- BCr3Mg2S8 [R-3m], (01-12)-oriented surface: an ML model of the study of adsorption in HSE06+D4 (starting from r²SCAN's structures) CO adsorption energy (HSE06+D4) -0.85 eV